Neural-network predictions for known or invented materials:

ML-r2SCAN shifted to the HSE06 gap run on YSiO2N (space group C2/c) finished: E_onset (direct absorption, α = 1/μm) = 5.9 eV
ML-r²SCAN run on Ti-Co-Cu-Pt compound Ti3Co12CuPt2 (space group F-43m) finished: magnon bandwidth = 658 meV